- amorphous Co62B13Fe8Al17: ML-r²SCAN (remark: a learned potential made the glass) formation energy relative to the pure elements -0.06 eV per atom